Estimated by a model fitted to DFT

{"formula": "rhombohedral MgPdF6(0001)/matlockite-type lead fluorobromide (001) interface", "xc": "estimated r2SCAN+rVV10", "W_sep [J/m^2]": 0.33}
{"formula": "cubic FeNi3(111)/orthorhombic Rb2P3(111) interface", "xc": "estimated r2SCAN+rVV10", "remark": "this method failed a lab check: work of separation", "W_sep [J/m^2]": 1.42}
{"formula": "cubic zirconium carbide (100)/tetragonal silver gallium sulfide (101) interface", "xc": "estimated r2SCAN+rVV10", "remark": "this method failed a lab check: work of separation", "W_sep [J/m^2]": 1.13}
{"formula": "anti-ThCr2Si2-type La2BiO2(103)/rutile ruthenium dioxide (110) interface", "xc": "estimated r2SCAN+rVV10", "W_sep [J/m^2]": 2}